Rough figures, taken from calculations and perturbed at random

{"compound": "4H-SiC", "system": "Mn in interstitial configuration [+1]", "method": "approximate HSE06", "remark": "The lowest form's or the saddle's largest moves, in the smaller cell and then in HSE06, add up to over 0.8 Å, so HSE06's value is less sure; At the highest saddle the closed shell isn't the lowest electronic state; If the spin changes on the way, to 2 unpaired electrons, the barrier in r2SCAN in the smaller cell could be as low as 3.01 eV; If the spin changes on the way, to 4 unpaired electrons, the barrier in r2SCAN could be as low as 2.41 eV; If the spin changes on the way, to 4 unpaired electrons, the barrier in HSE06 could be as low as 2.28 eV", "energy barrier for diffusion (excluding formation) (within the (0 0 1) plane) [eV]": 3.59}